# Estimates from a network trained on simulations for real and hypothetical materials

Q: What does ML-r2SCAN+rVV10 give for R32 Ni3S2(01-12) on P63/mmc Sc2O2S(0001) (remark: this method failed a lab check)?
A: The work of separation per unit area is 0.91 J m-2.